TiRuBeSn (F-43m) was studied in ML-evGW0, where its predicted E_g equals 0.84 eV.
Within ML-HSE06 hybrid DFT, KNa3Zn2F8 (P21/m) is found to have a predicted E_g of 6.69 eV.
P2S4Cl2 (P21/c) was studied in ML-HSE06+D3, where its predicted E_g equals 3.53 eV.
Within ML-HSE06 hybrid DFT, LiTaAl2W2N6 (P-1) is found to have a predicted E_g of 1.25 eV.
MgZnBeO3 (P6322) was studied in ML-DD-r²SCANH with spin-orbit coupling, where its predicted E_g equals 6.09 eV.
Within ML-HSE06 hybrid DFT, Sr3AlGa3B2O12 (Pccn) is found to have a predicted E_g of 5.57 eV.
Within ML-HSE06 hybrid DFT, RbGdCdSe3 (Cmcm) is found to have a predicted E_g of 3.04 eV.
Li6SiO6 (Cc) was studied in ML-HSE06 hybrid DFT, where its predicted E_g equals 5.87 eV.
Within ML-HSE06 hybrid DFT, Y6Se2S3 (C2/m) is found to have a predicted E_g of 0.00 eV.
Within ML-HSE06 hybrid DFT, LaMg3P3 (R3) is found to have a predicted E_g of 1.83 eV.
Ta5O9 (P-1) was studied in ML-HSE06 hybrid DFT, where its predicted E_g equals 0.44 eV.
Within ML-HSE06 hybrid DFT, Nd2Cd5S8 (P2/m) (remark: 4f levels left out) is found to have a predicted E_g of 2.40 eV.
Within ML-HSE06 hybrid DFT, V3Sn2TeSe12 (P-31m) is found to have a predicted E_g of 0.00 eV.
Within ML-HSE06 hybrid DFT, Ba2Sb3 (P21/c) is found to have a predicted E_g of 0.64 eV.
SrNd2Se4 (I-42d) was studied in ML-HSE06+D3 (remark: 4f levels left out), where its predicted E_g equals 2.54 eV.
Within ML-HSE06 hybrid DFT, Sm3(BO3)S3 (P-1) (remark: 4f levels left out) is found to have a predicted E_g of 2.43 eV.
chromium monofluoride (CrF) (I41/amd) was studied in ML-HSE06 hybrid DFT, where its predicted E_g equals 0.98 eV.
Within ML-HSE06 hybrid DFT, Ti2Nb3Zn2 (C2/m) is found to have a predicted E_g of 0.00 eV.
lithium gallium selenide (LiGaSe2) (Cc) was studied in ML-HSE06 hybrid DFT, where its predicted E_g equals 3.08 eV.
Within ML-HSE06 hybrid DFT, Rb4KPu3O12 (I4/m) is found to have a predicted E_g of 2.36 eV.
Within ML-DD-r²SCANH, RbYMo2O8 (P-3m1) is found to have a predicted E_g of 7.54 eV.
Ca3Y2Sb4 (C2) was studied in ML-GW (G₀W₀@r²SCAN), where its predicted E_g equals 0.85 eV.
Within ML-HSE06 hybrid DFT, Ag9In2Bi (Fm-3m) is found to have a predicted E_g of 0.00 eV.
Within ML-G0W0 with spin-orbit coupling, SrIn2SiS6 (P1) is found to have a predicted E_g of 3.64 eV.